- ZnxMg1−xS (x = 0.25)/In0.4375Ga0.5625As0.3125P0.6875 heterojunction, coherently strained to (001)-oriented GaAs: ML-HSE06 with spin–orbit coupling (remark: this method failed a lab check) electron barrier from the first layer into the second -0.45 eV
- AlxGa1−xSb (x = 0.875)/AlxGa1−xSb (x = 0.0625) heterojunction, coherently strained to (001)-oriented Al0.6875Ga0.3125Sb: ML-HSE06 with spin–orbit coupling (remark: this method failed a lab check) electron barrier from the first layer into the second -0.49 eV
- zinc sulfide/Si1−xGex (x = 0.96875) heterojunction, coherently strained to (001)-oriented GaAs: ML-HSE06 with spin–orbit coupling (remark: this method failed a lab check) electron barrier from the first layer into the second -0.07 eV
- zinc sulfide/ZnS1−xSex (x = 0.5) heterojunction, coherently strained to (001)-oriented GaAs: ML-HSE06 with spin–orbit coupling (remark: this method failed a lab check) electron barrier from the first layer into the second -0.04 eV
- Si0.46875Ge0.53125/Si0.3125Ge0.6875 on Ge(110): ML-HSE06 with spin–orbit coupling (remark: this method failed a lab check) electron barrier from the first layer into the second 0.08 eV
- Ge1−xSnx (x = 0.0625)/Al0.0625Ga0.9375As0.25P0.75 heterojunction, coherently strained to (001)-oriented Al0.875Ga0.125As: ML-HSE06 with spin–orbit coupling (remark: this method failed a lab check) electron barrier from the first layer into the second 0.15 eV
- InP/Al0.6875Ga0.3125Sb on ZnSe(001): ML-HSE06 with spin–orbit coupling (remark: this method failed a lab check) electron barrier from the first layer into the second 0.22 eV
- InxAl1−xAs (x = 0.625)/CdSe1−xTex (x = 0.0625) heterojunction, coherently strained to (110)-oriented InP: ML-HSE06 with spin–orbit coupling (remark: this method failed a lab check) electron barrier from the first layer into the second -0.38 eV
- Si1−xSnx (x = 0.03125)/Si1−xGex (x = 0.375) heterojunction, coherently strained to (001)-oriented Si: ML-HSE06 with spin–orbit coupling (remark: this method failed a lab check) electron barrier from the first layer into the second 0.13 eV
- AlxGa1−xAs (x = 0.9375)/In0.25Al0.625Ga0.125As heterojunction, coherently strained to (001)-oriented AlAs0.6875P0.3125: ML-HSE06 with spin–orbit coupling (remark: this method failed a lab check) electron barrier from the first layer into the second 0.09 eV
- aluminum arsenide/AlAs1−xPx (x = 0.75) heterojunction, coherently strained to (001)-oriented In0.375Al0.625As: ML-HSE06 with spin–orbit coupling (remark: this method failed a lab check) electron barrier from the first layer into the second -0.32 eV
- Si1−xGex (x = 0.78125)/Si1−xGex (x = 0.3125) heterojunction, coherently strained to (001)-oriented Si0.5Ge0.5: ML-HSE06 with spin–orbit coupling (remark: this method failed a lab check) electron barrier from the first layer into the second -0.34 eV
- InxGa1−xAs (x = 0.75)/Al0.625Ga0.375As0.125Sb0.875 heterojunction, coherently strained to (001)-oriented AlAs0.5Sb0.5: ML-HSE06 with spin–orbit coupling (remark: this method failed a lab check) electron barrier from the first layer into the second 1.11 eV
- Si1−xGex (x = 0.96875)/GaAs1−xPx (x = 0.125) heterojunction, coherently strained to (110)-oriented GaAs: ML-HSE06 with spin–orbit coupling (remark: this method failed a lab check) electron barrier from the first layer into the second 0.06 eV
- In0.5Al0.5P/Al0.625Ga0.375As on InP(001): ML-HSE06 with spin–orbit coupling (remark: this method failed a lab check) electron barrier from the first layer into the second 0.13 eV
- In0.3125Al0.6875As0.5625P0.4375/GaAs0.9375P0.0625 on In0.5625Al0.4375P(001): ML-HSE06 with spin–orbit coupling (remark: this method failed a lab check) electron barrier from the first layer into the second -0.22 eV
- GaAs/ZnS0.25Se0.75 on GaAs(001): ML-HSE06 with spin–orbit coupling (remark: this method failed a lab check) electron barrier from the first layer into the second 0.12 eV
- In0.25Al0.75As0.1875P0.8125/InxAl1−xAs (x = 0.3125) heterojunction, coherently strained to (110)-oriented InP: ML-HSE06 with spin–orbit coupling (remark: this method failed a lab check) electron barrier from the first layer into the second 0.20 eV
- In0.375Ga0.625As0.9375Sb0.0625/In0.3125Al0.25Ga0.4375As heterojunction, coherently strained to (110)-oriented GaAs: ML-HSE06 with spin–orbit coupling (remark: this method failed a lab check) electron barrier from the first layer into the second 0.31 eV
- ZnxCd1−xSe (x = 0.25)/ZnSe1−xTex (x = 0.5) heterojunction, coherently strained to (001)-oriented InP: ML-HSE06 with spin–orbit coupling (remark: this method failed a lab check) electron barrier from the first layer into the second 0.92 eV
- CdxMg1−xS (x = 0.25)/In0.625Ga0.375As0.5625P0.4375 heterojunction, coherently strained to (001)-oriented InP: ML-HSE06 with spin–orbit coupling (remark: this method failed a lab check) electron barrier from the first layer into the second -0.71 eV
- ZnS0.4375Te0.5625/In0.5625Al0.4375As on In0.375Al0.625As(001): ML-HSE06 with spin–orbit coupling (remark: this method failed a lab check) electron barrier from the first layer into the second -0.49 eV
- cadmium sulfide/InxAl1−xAs (x = 0.1875) heterojunction, coherently strained to (001)-oriented In0.3125Al0.6875As: ML-HSE06 with spin–orbit coupling (remark: this method failed a lab check) electron barrier from the first layer into the second 0.93 eV
- Si0.53125Ge0.34375Sn0.125/silicon heterojunction, coherently strained to (001)-oriented Si0.5Ge0.5: ML-HSE06 with spin–orbit coupling (remark: this method failed a lab check) electron barrier from the first layer into the second -0.41 eV